Surrogate-model predictions

## monoclinic zirconia, Al-Sb pair (Al_Zr–Sb_Zr)
ML-HSE06 hybrid DFT results
remark: shallow levels aren't counted
ε(0/2-) − E_v: 3.69 eV

## cubic Y2O3 (Ia-3), C on O's site next to interstitial Fe
ML-predicted HSE06 hybrid DFT results
complex binding energy for E_F at midgap (> 0 is attractive): 0.98 eV

## diamond cubic Si (Fd-3m), Ag on Si's site next to N on Si's site
surrogate HSE06 hybrid DFT results
remark: shallow levels aren't counted
ε(1+/0) − E_v: 0.19 eV

## zinc-blende ZnTe, C-Si pair (C_Zn–Si_Zn)
ML-predicted HSE06 hybrid DFT results
complex binding energy for C_Zn× + Si_Zn× → (C_Zn-Si_Zn)× (> 0 is attractive): 0.82 eV

## zinc-blende gallium arsenide, Be-Ge pair (Be_Ga–Ge_Ga)
ML-predicted HSE06 hybrid DFT results
complex binding energy for E_F at midgap (> 0 is attractive): 0.27 eV

## diamond-cubic germanium (No. 227), As-Cl pair (As_Ge–Cl_Ge)
ML-predicted HSE06 hybrid DFT results
complex binding energy for As_Ge• + Cl_Ge× → (As_Ge-Cl_Ge)• (> 0 is attractive): 1.07 eV

## HfSiO4 (I41/amd), I migration by the vacancy mechanism, zircon-type, on O's site, paired with a vacancy of O, charge +1
ML-r2SCAN meta-GGA results
migration barrier: 4.41 eV

## α-alumina, Si-Si pair (Si_Al–Si_Al)
ML-HSE06 hybrid DFT results
complex binding energy for E_F at midgap (> 0 is attractive): -0.4 eV

## ZrSiO4 (I41/amd), Cl migration by the vacancy mechanism, zircon-type, on O's site, paired with a vacancy of O, charge +3
ML-predicted r2SCAN meta-GGA results
migration barrier: 2.71 eV

## zinc-blende GeSi, Ga-Fe pair (Ga_Ge–Feᵢ), ordered alloy
ML-predicted HSE06 hybrid DFT results
remark: shallow levels aren't counted
ε(1+/0) − E_v: 0.06 eV

## zinc-blende CdTe (F-43m), As on Te's site next to P on Te's site
ML-HSE06 hybrid DFT results
complex binding energy for As_Te′ + P_Te′ → (As_Te-P_Te)′′ (> 0 is attractive): -0.16 eV

## rutile titanium dioxide, vacancy-Mn pair (V_Ti–Mnᵢ)
surrogate HSE06 hybrid DFT results
complex binding energy for V_Ti× + Mnᵢ••• → (V_Ti-Mnᵢ)••• (> 0 is attractive): 1.89 eV

## hexagonal gallium nitride, Lu-P pair (Lu_Ga–P_N)
ML-estimated HSE06 hybrid DFT results
complex binding energy for Lu_Ga× + P_N× → (Lu_Ga-P_N)× (> 0 is attractive): -0.41 eV

## monoclinic hafnium oxide (No. 14), Al-Sr pair (Al_Hf–Sr_Hf)
surrogate HSE06 hybrid DFT results
remark: shallow levels aren't counted
ε(1-/3-) − E_v: 1.98 eV

## zinc-blende indium phosphide, Be-K pair (Be_In–K_In)
estimated HSE06 hybrid DFT results
complex binding energy for Be_In′ + K_In•• → (Be_In-K_In)• (> 0 is attractive): 1.03 eV

## α-quartz silica, F-O pair (F_O–Oᵢ)
ML-estimated HSE06 hybrid DFT results
remark: shallow levels aren't counted
ε(0/1-) − E_v: 2.4 eV

## cubic boron arsenide, Al-Si pair (Al_B–Si_As)
surrogate HSE06 hybrid DFT results
complex binding energy for neutral pair from neutral constituents (> 0 is attractive): 0.01 eV

## MgO (Fm-3m), Ge on Mg's site next to Na on Mg's site
ML-estimated HSE06 hybrid DFT results
complex binding energy for Ge_Mg′ + Na_Mg′ → (Ge_Mg-Na_Mg)′′ (> 0 is attractive): -0.28 eV

## zinc-blende ZnS (No. 216), In-P pair (In_Zn–P_Zn)
estimated HSE06 hybrid DFT results
complex binding energy for In_Zn• + P_Zn• → (In_Zn-P_Zn)•• (> 0 is attractive): -0.21 eV

## 3C-SiC (F-43m), Cl on C's site next to N on C's site
ML-estimated HSE06 hybrid DFT results
remark: shallow levels aren't counted
ε(3+/2+) − E_v: 1.2 eV

## Cu2O (Pn-3m), P on Cu's site next to S on O's site
ML-HSE06 hybrid DFT results
complex binding energy for neutral pair from neutral constituents (> 0 is attractive): 0.22 eV

## hexagonal La2O3 (P-3m1), vacancy of O next to interstitial Co
surrogate HSE06 hybrid DFT results
remark: shallow levels aren't counted
ε(1-/2-) − E_v: 4.91 eV

## Mo (Im-3m), Nb migration by the vacancy mechanism, bcc, on Mo's site, paired with a vacancy of Mo
surrogate r2SCAN meta-GGA results
migration barrier: 1.5 eV

## monoclinic gallium oxide, Sc-Ta pair (Sc_Ga–Ta_Ga)
ML-HSE06 hybrid DFT results
remark: shallow levels aren't counted
ε(1+/0) − E_v: 3.82 eV

## hexagonal germanium dioxide, B-Na pair (B_Ge–Naᵢ)
ML-HSE06 hybrid DFT results
complex binding energy for B_Ge× + Naᵢ• → (B_Ge-Naᵢ)• (> 0 is attractive): 0.61 eV

## fcc silver (No. 225), V_Ag-mediated Zr_Ag diffusion
estimated r2SCAN meta-GGA results
migration barrier: 0.82 eV

## cubic Sc2O3, S substituting for O paired with Na substituting for Sc
surrogate HSE06 hybrid DFT results
complex binding energy for Na_Sc′′ + S_O•••• → (Na_Sc-S_O)•• (> 0 is attractive): 3.28 eV

## WSe2 (P63/mmc), F migration by the interstitial mechanism, bulk 2H, charge +1
ML-predicted r2SCAN meta-GGA results
migration barrier: 1.46 eV

## h-boron nitride, Ca-Hf pair (Ca_B–Hf_B)
surrogate HSE06 hybrid DFT results
complex binding energy for Ca_B× + Hf_B• → (Ca_B-Hf_B)• (> 0 is attractive): 1.22 eV

## fcc iridium (No. 225), V_Ir-mediated Fe_Ir diffusion
ML-estimated r2SCAN meta-GGA results
migration barrier: 2.37 eV

## ordered ferroelectric HZO (No. 7), interstitial Mg diffusion, q=0
estimated r2SCAN meta-GGA results
migration barrier: 1.69 eV

## wurtzite zinc oxide (No. 186), interstitial Pd diffusion, q=+2
ML-estimated r2SCAN meta-GGA results
migration barrier: 0.98 eV